These calculated values have been blurred a little, so none is exact

When the Mg-on-In substitution immediately neighbouring C occupying one P site in zinc-blende InP (F-43m) is calculated with approximate HSE06 (remark: the host may rearrange around C_P–Mg_In(+2)), the binding energy (positive if they attract) (C_P(-1) + Mg_In(-1) + 4 h⁺ → C_P–Mg_In(+2)) is 0.31 eV.
When a nearest-neighbor pair of a missing Cd atom and I replacing a Te atom in zinc-blende CdTe is calculated with approximate HSE06, the binding energy (attraction positive) for I_Te(+1) + v_Cd(0) → I_Te–v_Cd(+1) is 0.23 eV.
When a complex of the oxygen vacancy and a vacant oxygen site in α-quartz GeO2 (P3121) is calculated with approximate HSE06 (remark: v_O–v_O(+2) may not be converged), the binding energy (positive if they attract) (v_O(0) + v_O(+2) → v_O–v_O(+2)) is 0.69 eV.
We ran approximate r2SCAN on Zr_Hf–V_Hf pair carrying total charge -4 in HfO2 (polar orthorhombic) (remark: The r2SCAN search in 96 sites also met a path whose top is at only about 2.3 eV) and found that its energy barrier for diffusion (excluding formation) (within the (0 1 0) plane) is 2.5 eV.